ML estimates for possibly hypothetical materials (not calculations).

## Ca₄P₆O₁₉ in P1̄, nitrogen dopant on an oxygen site
ML-DD-RSH-CAM results
remark: further charges may be stable
transition level above valence band (0/-1): 3.56 eV